amorphous Ca52Cu35Ti13 by ML-r2SCAN (remark: a learned potential made the glass; the modulus is about 15% above a fully relaxed glass's) => elastic modulus (E) 27.3 GPa
amorphous La2O3-Nb2O5-TiO2 (36 mol% Nb2O5 and 19.8 mol% TiO2, balance La2O3) by ML-r2SCAN+rVV10 (remark: a learned potential made the glass) => elastic modulus (E) 80 GPa